Properties predicted by machine learning for known or invented materials (not simulated directly)

* As(01-12) contact to monolayer PdS2: ML-r²SCAN+rVV10 work per unit area to rigidly separate the interface 0.34 J/m2
* Al(110) contact to monolayer HfSe2: ML-r²SCAN+rVV10 work per unit area to rigidly separate the interface 0.64 J/m2
* monolayer InSe on TaN(100): ML-r²SCAN+rVV10 work per unit area to rigidly separate the interface 2.59 J/m2
* ZrSiSe contact to monolayer phosphorene: ML-r²SCAN+rVV10 work per unit area to rigidly separate the interface 0.30 J/m2
* Fe(110) contact to monolayer GeSe: ML-r²SCAN+rVV10 work per unit area to rigidly separate the interface 3.29 J/m2
* monolayer ZrSe2 on 1T-TaSe2: ML-r²SCAN+rVV10 work per unit area to rigidly separate the interface 0.27 J/m2
* Sn(100) contact to monolayer α-In2Se3 (octahedral In down): ML-r²SCAN+rVV10 work per unit area to rigidly separate the interface 0.46 J/m2
* monolayer HfS2 on TiTe2: ML-r²SCAN+rVV10 work per unit area to rigidly separate the interface 0.25 J/m2
* ZrTe2 contact to monolayer MoTe2: ML-r²SCAN+rVV10 work per unit area to rigidly separate the interface 0.27 J/m2
* NiSi2(110) contact to monolayer GaSe: ML-r²SCAN+rVV10 work per unit area to rigidly separate the interface 0.33 J/m2
* Pb(100) contact to monolayer α-In2Se3 (octahedral In down): ML-r²SCAN+rVV10 work per unit area to rigidly separate the interface 0.48 J/m2
* NiTe2 contact to monolayer MoSSe (S side down): ML-r²SCAN+rVV10 work per unit area to rigidly separate the interface 0.30 J/m2
* PdTe2 contact to monolayer ZrS2: ML-r²SCAN+rVV10 work per unit area to rigidly separate the interface 0.26 J/m2
* TiS2 contact to monolayer MoTe2: ML-r²SCAN+rVV10 work per unit area to rigidly separate the interface 0.32 J/m2
* In(101) contact to monolayer α-In2Se3 (octahedral In down): ML-r²SCAN+rVV10 work per unit area to rigidly separate the interface 0.54 J/m2
* NbC(100) contact to monolayer PtTe2: ML-r²SCAN+rVV10 work per unit area to rigidly separate the interface 0.88 J/m2